Provenance: each value below was estimated by a machine-learned model emulating the named method, and none was calculated or measured. Some random noise has been added.

Turning to the Cd(0001)/anti-rutile-type Ti2N(110) boundary decorated with S at an areal density of 3.6 nm^-2 (remark: not checked against measurements), the ML-r2SCAN separation energy per unit area (after relaxation, impurity kept on the side that minimizes the energy) amounts to about 0.9 J/m².
Within the ML-HSE06 approximation, the stepwise interstitial binding energy for a single S interstitial held at the vacancy-centred Be4V cluster in Ge (Fd-3m) (remark: all defects neutral) takes the value 6.1 eV.
What does ML-HSE06 give for the pairwise binding energy of the H_N substitutional defect as a nearest neighbour of Bi occupying one N site in GaN (P63mc) (remark: all defects neutral)? 0.99 eV.
For the amorphous Ca0.8Ge0.2O1.2/SiGe(001) heterointerface hosting the Sb_Si substitutional defect (remark: an idealized interface; a learned potential made the glass), the bulk-to-interface segregation energy at the ML-r2SCAN level of theory is -0.2 eV.
Note on an extra H atom between lattice sites in the interfacial region of V2B3 (relaxed from COD 1510956)/Si(001) (remark: an idealized interface): segregation energy (negative when the best interface site is more stable than a site inside the semiconductor) with ML-r2SCAN is -1.4 eV.
Result for wurtzite AlN containing Sb on the Al sublattice and the Cl-on-N substitution as nearest neighbours, ML-HSE06 level, binding energy (cost of moving the two defects far apart, all species neutral): 0.58 eV.
Next is molybdenum disilicide-type WSi2(001) coated with CuZn(110), with 8.1 atoms of O per square nanometre at the boundary (remark: not checked against measurements), where ML-r2SCAN puts the relaxed work of adhesion at 1.1 J/m2.
With the ML-r2SCAN+rVV10 functional, the relaxed separation work (lower of the values for leaving the impurity on the film or on the substrate) for FeB-type TiSi(110) coated with Zr(0001), with 12.8 atoms/nm² of H at the boundary (remark: this method has passed no lab check, and failed one on pairs that react) works out to about 2.7 J/m².
In the case of C40-type TaSi2(11-21) covered first with H at 11.3 atoms per nm² and then with Ag(001) (remark: this method has passed no lab check, and failed one on pairs that react), the relaxed work of separation (cost per unit area of detaching the film, with the impurity on the more favourable face) from ML-r2SCAN+rVV10 is 1.44 J/m2.
Note that the ML-r2SCAN+rVV10 relaxed separation work (lower of the values for leaving the impurity on the film or on the substrate) for the Ir(111)/Ti-ended Mn5Si3-type Ti5Si3(10-11) interface with 7.4e14 atoms/cm² of Cr (remark: this method has passed no lab check, and failed one on pairs that react) is 5.2 J/m².
